README: all listed values are machine-learned estimates of what the stated method would give and should not be cited as calculations or measurements. Some random noise has been added.

The entry for Pd at an interstitial site at the buried interface of RhGa-covered Si(111) (remark: an idealized interface) records the ML-estimated r2SCAN dopant segregation energy as about -1.6 eV.
ML-estimated r2SCAN puts the minimum segregation energy (interface minus semiconductor interior, at the most favourable site) for one Na atom in an interstitial position at the interface that SiGe(110) forms with IrGa (remark: an idealized interface) at about -1.2 eV.
The ML-estimated r2SCAN data give the bulk-to-interface segregation energy for Sn substituting for Si at the interface of SiGe(110) with an overlayer of YSb (remark: an idealized interface) as about -0.7 eV.
For a system consisting of substitutional Sb on the Si site in the interfacial region of TiN/Si(111) (remark: an idealized interface), the ML-estimated r2SCAN interface segregation energy (lowest-energy interface site minus semiconductor bulk site) is about -0.5 eV.
Result for the TaRh3 (relaxed from COD 1537859)/Si(001) interface with the B interstitial (remark: an idealized interface), ML-estimated r2SCAN level, dopant segregation energy (positive if the dopant prefers the semiconductor interior to every interface site): -3.4 eV.
In the ML-estimated r2SCAN description of interstitial Nb at the interface of Si(110) with an overlayer of Ta5B6 (remark: an idealized interface), the segregation energy per atom (most stable interface position minus a position inside the semiconductor) is about -1.79 eV.
The ML-estimated r2SCAN bulk-to-interface segregation energy for a single Mo interstitial at the boundary between Si(111) and a film of ErBi (remark: an idealized interface) is -1.4 eV.
The ML-estimated r2SCAN value of the bulk-to-interface transfer energy (dopant energy at the best interface site minus that in the semiconductor) for one Ni atom in an interstitial position placed at the PtIn2-on-Si(001) interface (remark: an idealized interface) is about -1.1 eV.
ML-estimated r2SCAN | an extra C atom between lattice sites located at the Si3Ge(001)/amorphous Al2O3 boundary (remark: an idealized interface; a learned potential made the glass) | bulk-to-interface transfer energy (dopant energy at the best interface site minus that in the semiconductor) | about -3.60 eV
In the case of the Hf5Ge3 (Mn5Si3 type)/SiGe(001) heterointerface hosting an extra Ti atom between lattice sites (remark: an idealized interface), the dopant segregation energy from ML-estimated r2SCAN is -2.4 eV.
Entry for one Al atom in an interstitial position at an interface site in the ScRu (relaxed from COD 1523180)/Ge(001) stack (remark: an idealized interface): ML-estimated r2SCAN segregation energy (final minus initial energy as the dopant leaves the semiconductor interior for the best interface site) = -2.6 eV.
Note that the ML-estimated r2SCAN segregation energy (negative when the best interface site is more stable than a site inside the semiconductor) for interstitial vanadium at the interface that Ge(001) forms with VB (remark: an idealized interface) is -3.98 eV.
For P at a site normally held by Ge at the PtSi (MnP type)/Ge(110) interface (remark: an idealized interface), we find the ML-estimated r2SCAN bulk-to-interface segregation energy to be -1.2 eV.
Using ML-estimated r2SCAN, we find that the segregation energy (best interface site versus semiconductor bulk, negative values favour pile-up) for Hf at an interstitial site at an interface site in the Y3Ge5/Si(111) stack (remark: an idealized interface) is -0.1 eV.
Based on ML-estimated r2SCAN, the segregation energy per atom (most stable interface position minus a position inside the semiconductor) for substitutional Zn on the Si site at the interface of SiGe(001) with an overlayer of Y (remark: an idealized interface) is estimated at -1.5 eV.
